Machine-learning estimates (not simulated directly)

Calculations on In3GaBi4H24 (C2/m) with ML-DFT-r2SCAN yield a hole effective mass of 1.08 m_0.